# Properties predicted by machine learning (not first-principles results)

According to ML-r²SCAN+rVV10, a-Sn–Zn–In–Zr–O (19.9 at.% Sn, 13 at.% Zn, 3.4 at.% In, 1.9 at.% Zr and 61.8 at.% O) (remark: a learned potential made the glass) has a density of 6.3 g/cm³.

According to ML-r²SCAN+rVV10, a-Ta–W–Pb–O (17.8 at.% Ta, 7.6 at.% W, 3.8 at.% Pb and 70.9 at.% O) (remark: a learned potential made the glass) has a density of 7.0 g/cm³.

According to ML-r2SCAN meta-GGA, FeCoY amorphous alloy (atomic ratio Fe:Co:Y = 67:21:12) (remark: a learned potential made the glass) has a density of 7.2 g/cm³.

At the ML-r²SCAN+rVV10 level, a-Zn–Y–O (27.3 at.% Zn, 18.2 at.% Y and 54.5 at.% O) (remark: a learned potential made the glass) shows a density of 5.4 g/cm³.

At the ML-r²SCAN+rVV10 level, a-Si–P–Zr–O (21.8 at.% Si, 7.4 at.% P, 2.9 at.% Zr and 67.9 at.% O) (remark: a learned potential made the glass) shows a density of 2.5 g/cm³.

At the ML-r2SCAN meta-GGA level, CaTiMgB amorphous alloy (atomic ratio Ca:Ti:Mg:B = 75:18:3:4) (remark: a learned potential made the glass) shows a density of 2.0 g/cm³.

According to ML-r²SCAN+rVV10, a-Si–Y–La–O (18.8 at.% Si, 12.3 at.% Y, 5.1 at.% La and 63.8 at.% O) (remark: a learned potential made the glass) has a density of 4.1 g/cm³.

According to ML-r²SCAN+rVV10, a-Si–Y–O–N (25.3 at.% Si, 10.9 at.% Y, 57.4 at.% O and 6.4 at.% N) (remark: a learned potential made the glass) has a density of 3.3 g/cm³.